Y$_{27}$GaB$_{53}$ (space group P$\bar{6}$m2) by ML-r2SCAN meta-GGA => estimated E$_{gap}$ 0.0 eV
Ba$_{24}$Sr$_7$MnO$_{32}$ (space group R3m) by ML-r2SCAN meta-GGA => estimated E$_{gap}$ 1.9 eV